# Values estimated by a neural network for known or invented materials

* tetragonal GaSbSe in No. 89, at 300 K: ML-r2SCAN+rVV10 phonon thermal diffusivity D_ph 2.96 mm²/s
* La8SbAs7Se8 in P21/m, at 300 K: ML-r²SCAN phonon thermal diffusivity D_ph 1.54 mm²/s
* Ba2Er(ScO3)2I in P21/m, at 300 K: ML-r²SCAN phonon thermal diffusivity D_ph 1.81 mm²/s
* trigonal K₂Ca₂Ge₂O₇ in No. 162, at 300 K: ML-r²SCAN phonon thermal diffusivity D_ph 1.24 mm²/s
* hexagonal ScGaO₃ in No. 185, at 300 K: ML-r²SCAN phonon thermal diffusivity D_ph 4.3 mm²/s
* tetragonal Cs₂BaTa₂O₇ in No. 139, at 300 K: ML-r²SCAN phonon thermal diffusivity D_ph 2.32 mm²/s
* triclinic W₂₆S₅₃ in No. 1, at 300 K: ML-r2SCAN+rVV10 phonon thermal diffusivity D_ph 19.1 mm²/s
* tetragonal NaAuF₄ in No. 140, at 300 K: ML-r²SCAN phonon thermal diffusivity D_ph 0.59 mm²/s
* monoclinic LuCl₂F in No. 15, at 300 K: ML-r²SCAN phonon thermal diffusivity D_ph 1.19 mm²/s
* Y3NiAlS7 in P63, at 300 K: ML-r²SCAN phonon thermal diffusivity D_ph 1.06 mm²/s
* orthorhombic ordered Sn₀.₅Ge₀.₅P₂ in No. 55, at 300 K: ML-r²SCAN phonon thermal diffusivity D_ph 8.8 mm²/s
* monoclinic Zn₂NiTa₂O₈ in No. 15, at 300 K: ML-r2SCAN+U phonon thermal diffusivity D_ph 1.69 mm²/s
* cubic IrPTe in No. 198, at 300 K: ML-r²SCAN phonon thermal diffusivity D_ph 18.0 mm²/s
* rhombohedral LaCr₃(BO₃)₄ in No. 155, at 300 K: ML-r2SCAN+U phonon thermal diffusivity D_ph 3.15 mm²/s
* trigonal MnVIn₂As₂WO₁₀ in No. 156, at 300 K: ML-r2SCAN+U phonon thermal diffusivity D_ph 1.20 mm²/s